According to ML-r²SCAN, Rb2Ta3NbO11 (C2/c) has a shear modulus G of 68 GPa.
According to ML-r²SCAN, rhombohedral PbZrO3 (#161) has a shear modulus G of 52 GPa.
At the ML-r²SCAN level, Ca5MgGa4 (#123) shows a shear modulus G of 24.8 GPa.
At the ML-r2SCAN+U level, GeCrWO6 (#9) shows a shear modulus G of 121 GPa.